Estimated by a model fitted to DFT

formula  method  work of separation [J/m²]
P6/mmm ThIr5(0001) on P63/mmc AlTi4N3(0001)  ML-predicted r²SCAN+rVV10  6.95
Pd (111)/Ca (110) interface  ML-predicted r²SCAN+rVV10  3.27